Estimated by a model fitted to DFT

I4/mmm NbPd3(112) on P21/c MoO2(10-1) | ML-predicted r²SCAN+rVV10 | work of separation W_sep 2.45 J/m²
MoB2(01-12) (R-3m) with a Cs(110) (Im-3m) overlayer | ML-predicted r²SCAN+rVV10 | work of separation W_sep 1.1 J/m²